Surrogate-model predictions

{"formula": "Fm-3m Pb(110) on Fm-3m Au(111)", "xc": "ML-r2SCAN+rVV10", "work of separation W_sep [J m⁻²]": 1.6}
{"formula": "cubic LaS(100) on top of tetragonal AgGaS2(101)", "xc": "ML-r2SCAN+rVV10", "remark": "this method failed a lab check: work of separation", "work of separation W_sep [J m⁻²]": 1.5}
{"formula": "cubic Mo3Ge(100) on top of tetragonal Nb21S8(100)", "xc": "ML-r2SCAN+rVV10", "work of separation W_sep [J m⁻²]": 3.8}
{"formula": "Pnma Ir2Si(010) on Pm-3m BaZrO3(110)", "xc": "ML-r2SCAN+rVV10", "remark": "this method failed a lab check: work of separation", "work of separation W_sep [J m⁻²]": 1.6}
{"formula": "R-3m PdCoO2(0001) on P4/mmm MnAl(001)", "xc": "ML-r2SCAN+rVV10", "work of separation W_sep [J m⁻²]": 5.1}
{"formula": "monoclinic GdNbO4(110) on top of rhombohedral MgAl2Se4(0001)", "xc": "ML-r2SCAN+rVV10", "work of separation W_sep [J m⁻²]": 0.3}
{"formula": "R-3m Ba2NF(10-14) on I4/mmm Th2N2Te(102)", "xc": "ML-r2SCAN+rVV10", "work of separation W_sep [J m⁻²]": 1.2}
{"formula": "Fm-3m LaP(100) on Fm-3m CoO(100)", "xc": "ML-r2SCAN+rVV10", "work of separation W_sep [J m⁻²]": 1}
{"formula": "rhombohedral LaAlO3(10-14) on top of cubic Bi2Sn2O7(110)", "xc": "ML-r2SCAN+rVV10", "work of separation W_sep [J m⁻²]": 1.1}
{"formula": "orthorhombic NiSi(111) on top of tetragonal CoSn2(101)", "xc": "ML-r2SCAN+rVV10", "work of separation W_sep [J m⁻²]": 2.4}
{"formula": "Pm-3m FeCo(110) on I-42d CuGaSe2(110)", "xc": "ML-r2SCAN+rVV10", "remark": "this method failed a lab check: work of separation", "work of separation W_sep [J m⁻²]": 1.9}
{"formula": "orthorhombic Zr3AlN(001) on top of cubic YB6(111)", "xc": "ML-r2SCAN+rVV10", "work of separation W_sep [J m⁻²]": 2.5}
{"formula": "tetragonal LaSF(001) on top of orthorhombic Ba5Sb4(100)", "xc": "ML-r2SCAN+rVV10", "work of separation W_sep [J m⁻²]": 0.7}
{"formula": "tetragonal TiH2(101) on top of orthorhombic Ru5Si3(010)", "xc": "ML-r2SCAN+rVV10", "work of separation W_sep [J m⁻²]": 3.1}
{"formula": "Pm-3m TbHg(100) on P-6m2 MoC(10-11)", "xc": "ML-r2SCAN+rVV10", "work of separation W_sep [J m⁻²]": 3.6}
{"formula": "Ag(111) coating on HfSiO4(101)", "xc": "ML-r2SCAN+rVV10", "remark": "this method failed a lab check: a work of adhesion's change between two substrates", "work of separation W_sep [J m⁻²]": 0.9}
{"formula": "cubic Fe(110) on top of tetragonal AgAlTe2(110)", "xc": "ML-r2SCAN+rVV10", "remark": "this method failed a lab check: work of separation", "work of separation W_sep [J m⁻²]": 1.8}
{"formula": "hexagonal V2GaC(0001) on top of cubic RbBr(100)", "xc": "ML-r2SCAN+rVV10", "remark": "this method failed a lab check: work of separation", "work of separation W_sep [J m⁻²]": 0.5}
{"formula": "orthorhombic Pd3Te2(010) on top of cubic ZnSe(100)", "xc": "ML-r2SCAN+rVV10", "remark": "this method failed a lab check: work of separation", "work of separation W_sep [J m⁻²]": 0.9}
{"formula": "cubic FeRh(110) on top of hexagonal Ho(10-11)", "xc": "ML-r2SCAN+rVV10", "work of separation W_sep [J m⁻²]": 3.3}
{"formula": "R-3m HgIn(10-14) on Pm-3m YbHg(100)", "xc": "ML-r2SCAN+rVV10", "work of separation W_sep [J m⁻²]": 2.2}
{"formula": "hexagonal Nb3S4(10-10) on top of cubic ErSb(100)", "xc": "ML-r2SCAN+rVV10", "work of separation W_sep [J m⁻²]": 1.2}
{"formula": "orthorhombic NiSi(111) on top of monoclinic HfSe3(001)", "xc": "ML-r2SCAN+rVV10", "remark": "this method failed a lab check: work of separation", "work of separation W_sep [J m⁻²]": 1.1}
{"formula": "cubic Na2S(110) on top of rhombohedral BiFeO3(11-20)", "xc": "ML-r2SCAN+rVV10", "work of separation W_sep [J m⁻²]": 1}
{"formula": "Pt(111) coating on TaN-terminated ε-TaN-type TaN(11−21)", "xc": "ML-r2SCAN+rVV10", "remark": "this method has passed no lab check, and failed one on pairs that react", "work of separation W_sep [J m⁻²]": 3.8}
{"formula": "P-43m Cu3TaSe4(100) on I-42m Cu2CdGeSe4(001)", "xc": "ML-r2SCAN+rVV10", "work of separation W_sep [J m⁻²]": 0.8}
{"formula": "cubic LaZn(100) on top of tetragonal SrNb4O6(001)", "xc": "ML-r2SCAN+rVV10", "work of separation W_sep [J m⁻²]": 2.3}
{"formula": "tetragonal HfGeO4(001) on top of cubic RuS2(100)", "xc": "ML-r2SCAN+rVV10", "work of separation W_sep [J m⁻²]": 0.6}
{"formula": "tetragonal Pt2Si(112) on top of cubic NdHg(100)", "xc": "ML-r2SCAN+rVV10", "work of separation W_sep [J m⁻²]": 3.3}
{"formula": "tetragonal Ba4As2O(001) on top of cubic Rb2TeCl6(100)", "xc": "ML-r2SCAN+rVV10", "work of separation W_sep [J m⁻²]": 0.3}
{"formula": "cubic La(110) on top of cubic Li3Sb(110)", "xc": "ML-r2SCAN+rVV10", "remark": "this method failed a lab check: work of separation", "work of separation W_sep [J m⁻²]": 1.1}
{"formula": "hexagonal VB2(10-12) on top of cubic KCl(110)", "xc": "ML-r2SCAN+rVV10", "remark": "this method failed a lab check: work of separation", "work of separation W_sep [J m⁻²]": 1.1}